PdSc3Ti4 (Pmma, #51); ML-r2SCAN; E_form -0.14 eV atom⁻¹
film of antifluorite Na2Te (110) on monoclinic HfZrO4 (001) [ferroelectric hafnia (100)]; ML-r2SCAN+rVV10 with HSE06 band edges; VBM of Na2Te relative to HfZrO4 2.48 eV
W15Mo15Ta4Hf2 (C2/m, #12); ML-r2SCAN; predicted E_gap 0.00 eV
Se54As17Ba17Al12 glass; ML-r2SCAN+rVV10 (remark: a learned potential made the glass); ΔE_form -0.82 eV atom⁻¹